Properties predicted by machine learning for materials that may not exist (not simulated directly)

According to ML-r²SCAN+rVV10, amorphous (Si₀.₇₉Ge₀.₂₁)O₂ (remark: a learned potential made the glass) has a formation energy of -2.70 eV per atom.
At the ML-r²SCAN+rVV10 level, tetragonal In₅Hg₂Sb₄Te₃ in P4/nmm, no. 129 (remark: without LO-TO splitting) shows a highest phonon wavenumber at q = 0 (without LO–TO splitting) of 177 cm-1.
According to ML-HSE06 with spin–orbit coupling, Ge/Zn0.625Cd0.375S on GaAs(110) (remark: this method failed a lab check) has a conduction band step from Ge to Zn₀.₆₂₅Cd₀.₃₇₅S of -0.19 eV.
According to ML-r²SCAN+rVV10, cubic Zr₄IrN₃ in Pm3̄m, no. 221 has an incompressibility of 244 GPa.
According to ML-r²SCAN+rVV10, MgSb2H4F16 in R3 has a mh* of 23.5 m0.
According to ML-HSE06, the (10-1) surface of Y3Al5S12 in P21/m (from the bulk band edges) has a valence band maximum below the vacuum level of 6.74 eV.
According to ML-r²SCAN+U, a neutral missing oxygen atom (v_O) in trigonal Ba₃CrSb₂O₉ in P3̄m1, no. 164 (at the O-rich extreme) has a defect formation enthalpy ΔHf of 3.36 eV.
According to ML-r²SCAN+rVV10 with HSE06 band edges, monolayer MoSi2N4 on Bi(0001) (remark: this method failed a lab check) has an n-type Schottky barrier height of 0.30 eV.
According to ML-r²SCAN+rVV10, amorphous Co94Ta6 oxide (remark: a learned potential made the glass) has an E-modulus of 110 GPa.
At the ML-r²SCAN+rVV10 level, Bi2ScO4I in C2/m shows a mh* of 0.84 m0.
According to ML-r²SCAN+D3, amorphous Sb16S12Se72 (remark: a learned potential made the glass) has an estimated Eg (without band tails) of 1.23 eV.
According to ML-r²SCAN, cubic TiWCr₄ in F4̄3m, no. 216 has a plasma energy of 4.10 eV.
At the ML-r²SCAN+rVV10 level, triclinic Si₁₈H₁₃Br in P1̄, no. 2 shows a me* of 0.85 m0.
According to ML-r²SCAN, an isolated Pt impurity in cubic Y in Im3̄m, no. 229 has a solution energy relative to the elemental solute of -2.01 eV.
According to an ML model of the study of a defect (r²SCAN, against HSE06's band edges), oxygen incorporated on the nitrogen sublattice (O_N) in orthorhombic HfNH in Pnma, no. 62 (remark: further charges may be stable) has an E_f(defect) at EF = (EV + EC)/2 for the most favorable chemical potentials of -0.55 eV.
According to ML-r²SCAN, hexagonal Zr₃Pd₁₂Zn in P6₃/m, no. 176 has a ΔHf of -0.75 eV per atom.
According to ML-r²SCAN+rVV10, amorphous germanium-tellurium-selenium (40 at.% Ge, 14 at.% Te and 46 at.% Se) (remark: a learned potential made the glass) has an E-modulus of 22.2 GPa.
At the ML-r²SCAN level, orthorhombic ordered Mg₀.₂₅Cd₀.₇₅Sb₂ in C222, no. 21 shows a clamped-ion permittivity ε∞ computed with the r2SCAN functional of 16.0.
At the ML-r²SCAN+rVV10 with HSE06 band edges level, the Ir(001)/β-silicon nitride-structured Si₃N₄(101̄0) interface shows an n-type Schottky barrier height of 3.82 eV.
According to ML-HSE06, monoclinic Mg₃Sc₂Si₃O₁₂ in P2₁/c, no. 14 has an estimated band-gap energy of 6.75 eV.
At the ML-r²SCAN level, a neutral La vacancy in LaRhTlH2 in P63/mmc (La-rich) shows a defect formation enthalpy ΔHf of 3.51 eV.
According to ML-r²SCAN, a neutral missing thulium atom (v_Tm) in tetragonal TmMn₂P₂ in I4/mmm, no. 139 (at the Tm-rich extreme) has a defect formation enthalpy ΔHf of 3.36 eV.
At the ML-HSE06, on the structure from r²SCAN level, orthorhombic Cs₂ZnS₂ in Ibam, no. 72 shows a HSE06 electronic dielectric constant of 3.67.
According to ML-r²SCAN, cubic ScPdGa₃ in Pm3̄m, no. 221 has a ΔHf of -0.63 eV per atom.